# Properties predicted by machine learning for possibly hypothetical materials (not calculations)

- orthorhombic Y3AgIn intermetallic (space group Cmcm, No. 63): ML-DFT (r2SCAN) first (lowest) plasmon energy 12 eV
- LaYPtGa (space group Amm2): ML-DFT (r2SCAN) first (lowest) plasmon energy 13 eV
- monoclinic Cu4W3 intermetallic (space group Cm, No. 8): ML-DFT (r2SCAN) first (lowest) plasmon energy 18 eV
- Y2Rh4GaSi3 (space group C222): ML-DFT (r2SCAN) first (lowest) plasmon energy 18 eV
- orthorhombic CaLaPdAu intermetallic (space group Amm2, No. 38): ML-DFT (r2SCAN) first (lowest) plasmon energy 11 eV
- hexagonal VRhGa intermetallic (space group P6_3/mmc, No. 194): ML-DFT (r2SCAN) first (lowest) plasmon energy 17 eV
- monoclinic yttrium scandium zirconium nitride (Y2ScZr3N6) (space group C2/m, No. 12): ML-DFT (r2SCAN) first (lowest) plasmon energy 2 eV
- DyNi3C (space group Pm-3m): ML-DFT (r2SCAN) first (lowest) plasmon energy 14 eV